Estimates for ideal, clean interfaces

Calculations on R-3m HgIn(10-14) on Fd-3m C(110) with ML-predicted r2SCAN+rVV10 (remark: this method failed a lab check: work of separation) yield a work of separation of 2.1 J m-2.
With ML-predicted r2SCAN+rVV10, we obtain for RbLaSe2(10-14) with a Fe4N(110) overlayer (remark: this method failed a lab check: work of separation) a work of separation of 1.1 J m-2.
With ML-predicted r2SCAN+rVV10, we obtain for R-3m Pt2Te3(0001) on P63/mcm Zr5Si3(0001) a work of separation of 2 J m-2.
With ML-predicted r2SCAN+rVV10, we obtain for InP(100) with a SiSe2(110) overlayer a work of separation of 0.4 J m-2.